Surrogate-model predictions

At the ML-HSE06 level, Be substituting for Hf next to an extra, interstitial H atom in o-HfO2 (Pca21) (remark: shallow levels aren't counted) shows a -1/-3 thermodynamic level (from VBM) of 4.69 eV.